Surrogate-model predictions

{"formula": "monoclinic HfO2", "case": "single Te atom replacing O and the H_i defect on neighbouring sites", "xc": "ML-HSE06", "binding energy of the complex formed via Te_O(0) + H_i(+1) → Te_O–H_i(+1) [eV]": 0.49}